Values estimated by a neural network (not calculations)

[ML-r2SCAN+rVV10 with HSE06 band edges] NiAl(110) on SiC(110) (zinc blende structure): electron Schottky barrier = 0.62 eV
[ML-DFT (r2SCAN)] Ga₂Sc₃Y₃N₈ (space group Cm, No. 8), pair of Sc_Ga and Ga_Sc antisite defects, charge: 0: formation energy of a close antisite pair = 0.49 eV